Machine-learning estimates, not calculations

At the ML-estimated HSE06 level, one P atom in place of a host O atom immediately neighbouring substitutional Al on the Ga site in β-Ga2O3 shows a binding energy in the neutral charge state of -0.23 eV.

According to ML-HSE06, sodium substituting for hafnium paired with an oxygen atom at an interstitial site in polar orthorhombic HfO2 (remark: shallow levels aren't counted) has a ε(+1/0) referenced to the valence band edge of 1.15 eV.

According to estimated HSE06, a Be atom at an interstitial site paired with a N interstitial in wurtzite GaN has an association energy for Be_i(+2) + N_i(0) → Be_i–N_i(+2) of 1.01 eV.

According to ML-predicted HSE06, a nearest-neighbor pair of Li in place of one In atom and a Hf atom occupying an In site in bixbyite In2O3 in Ia-3 (remark: shallow levels aren't counted) has a transition level below conduction band (0/-1) of 1.73 eV.